Estimates only: a machine-learned model predicted what each named method would give, and no value below is a calculation or measurement. Some random noise has been added.

If ML-HSE06 is used for substitutional B on the Si site and the La-on-Ge substitution side by side in SiGe, ordered as zinc blende (the real alloy is random) (remark: all defects neutral), the resulting defect-pair binding energy is 0.6 eV.
Using ML-HSE06, we find that the total association energy (energy released when the vacancy and all dopants come together, all species neutral) for a single STe3V defect in silicon is 10.92 eV.
As for germanium containing the Zr interstitial attached to a dopant-vacancy complex of composition SnV, the interstitial trapping energy (energy before capture minus energy after, neutral charge states throughout) with ML-HSE06 comes out at 2.7 eV.
For La occupying one Si site paired with substitutional Be at nearest-neighbour distance in silicon, we find the ML-HSE06 neutral-pair binding energy (positive when the pair is more stable than its separate neutral parts) to be 2.19 eV.
If ML-HSE06 is used for SiGe with vanadium occupying one Ge site sitting right next to substitutional W on the Si site, the resulting binding energy (drop in energy from two distant neutral defects to one neutral pair) is 2.3 eV.
Method: ML-HSE06; property: trapping energy (energy released when the neutral cluster binds one more neutral interstitial); structure: an extra Ni atom between lattice sites held at the vacancy-centred Sn4V cluster in Si; value: 1.3 eV.
The capture energy (drop in energy on adding one neutral interstitial to the neutral cluster) that ML-HSE06 assigns to an interstitial Pd atom added to a vacancy decorated with three Be on adjacent substitutional sites in silicon is 3.18 eV.
Modelling silicon containing an interstitial Fe atom attached to the BV complex with ML-HSE06, one finds that the trapping energy (energy released when the neutral cluster binds one more neutral interstitial) is 4.1 eV.
Our ML-HSE06 estimate of the defect binding energy (pair and separate parts all uncharged, positive means bound) for a complex of Au occupying one Si site and substitutional Nb on the Si site at nearest-neighbour separation in SiGe, ordered as zinc blende (the real alloy is random) is about 1.0 eV.
The ML-HSE06 pair stabilization energy (energy saved by combining two neutral defects into a neutral complex) for Au at a site normally held by Si and substitutional Sb on the Si site in adjacent positions in the silicon lattice is 1.1 eV.
For the attachment energy (one extra neutral interstitial joining a neutral cluster, positive if bound) for the defect in germanium made by adding a single Ru interstitial to a vacant site bordered by three Al in substitutional positions, the ML-HSE06 value is 2.8 eV.
According to ML-HSE06, the binding energy (drop in energy from two distant neutral defects to one neutral pair) for the nearest-neighbour configuration of the As_Ge substitutional defect and Zr on the Ge sublattice in germanium equals about 1.54 eV.
